Machine-learning estimates, not calculations

Crystal  Space group  Case  Method  Remark  Result
TiSi2  -  vacancy-assisted Lu on Ti sites (with V_Ti), C54  ML-predicted r2SCAN  -  migration barrier 4.25 eV
HfZrO4  Pc  Mn replacing a Zr atom paired with the O vacancy, an ordered alloy  ML-HSE06  -  defect-pair binding energy for Mn_Zr(0) + v_O(+2) → Mn_Zr–v_O(+2) 0.52 eV
zinc-blende SiGe  -  Se substituting for Ge and Sn substituting for Ge side by side, an ordered alloy  ML-HSE06  -  binding energy (positive if they attract) (Se_Ge(+1) + Sn_Ge(0) → Se_Ge–Sn_Ge(+1)) 0.07 eV
SnO2  P42/mnm  As substituting O and migrating via a O vacancy with charge +1, rutile  ML-predicted HSE06  -  energy barrier for diffusion (excluding formation) 2.55 eV
4H-SiC  -  single Cl atom replacing C with substitutional Cl on the C site as its nearest neighbour  estimated HSE06  -  neutral binding energy 1.17 eV
alpha-quartz SiO2  P3221  C on O's site next to interstitial vanadium (V, which isn't a vacancy)  ML-predicted HSE06  shallow levels aren't counted  acceptor ionization energy (0/-) 5.77 eV
Sc2O3  Ia-3  W substituting Sc and migrating via a Sc vacancy, q = 0, bixbyite  ML-estimated HSE06  -  activation energy for migration 3.38 eV
anatase TiO2  -  nearest-neighbor pair of a V_Ti vacancy and a Sc atom occupying a Ti site  estimated HSE06  shallow levels aren't counted  energy of the 0/-1 transition above the valence band top 1.1 eV
CuAu-type InGaAs2  -  F occupying one As site immediately neighbouring P substituting for Ga, an ordered alloy  surrogate HSE06  -  complex binding energy for total charge +2 1.2 eV
silicon  -  Li on the Si sublattice immediately neighbouring interstitial Fe  ML-estimated HSE06  shallow levels aren't counted  transition level below conduction band (0/-1) 0.11 eV
hexagonal GeO2  -  H_i-H_i pair  ML-predicted HSE06  -  binding energy (positive if they attract) (H_i(+1) + H_i(+1) → H_i–H_i(+2)) -0.67 eV
diamond (C)  -  one Sc atom in place of a host C atom and Y substituting for C side by side  ML-predicted HSE06  shallow levels aren't counted  transition level above valence band (+2/+1) 0.87 eV
wurtzite GaN  -  Se_N-K_i pair  ML-estimated HSE06  -  Fermi-level-dependent binding energy at the conduction band's bottom -0.41 eV
bixbyite In2O3  Ia-3  nearest-neighbour pair of Zn at a site normally held by In and an empty O lattice site  estimated HSE06  -  fixed-charge binding energy for Zn_In(0) + v_O(+2) → Zn_In–v_O(+2) 0.85 eV
polar orthorhombic HfO2  -  Sc-on-Hf substitution directly beside As occupying one O site  ML-HSE06  -  complex binding energy for total charge -2 -0.11 eV
MgO  Fm-3m  O occupying one Mg site next to a single B atom replacing Mg  ML-predicted HSE06  shallow levels aren't counted  +1/0 level below the conduction band minimum 2.45 eV
monoclinic ZrO2  P21/c  single In atom replacing Zr and Si occupying one Zr site on neighbouring sites  ML-HSE06  -  binding energy of the pair in charge state +2 0.48 eV
α-Al2O3  R-3c  1NN complex of an interstitial Co atom with the Ge-on-Al substitution  ML-estimated HSE06  -  defect-pair binding energy for Ge_Al(-2) + Co_i(-1) → Ge_Al–Co_i(-3) 1.27 eV
β-Si3N4  -  magnesium on the silicon site next to interstitial sodium  ML-HSE06  -  binding energy (positive if they attract) (Fermi level at the conduction band's bottom) -0.27 eV
HfSiO4  I41/amd  1NN complex of Mg substituting for Si with one Sc atom in place of a host Si atom  ML-HSE06  -  E_B (neutral) 0.89 eV
zinc-blende GaSb  -  N atom at an interstitial site beside C at a Ga site  ML-estimated HSE06  -  fixed-charge binding energy (q = 0) 1.2 eV
β-Ga2O3  C2/m  Sc_Ga-Ni_i complex  ML-estimated HSE06  -  binding energy of the pair in charge state +1 0.06 eV
c-BN  -  Ni substituting for B and substitutional Ge on the B site on neighbouring sites  estimated HSE06  shallow levels aren't counted  +1/0 thermodynamic level (from VBM) 1.08 eV
BeO  P63mc  -1 state of the Sc_Be–V_Be complex, wurtzite  surrogate HSE06  -  migration energy 2.77 eV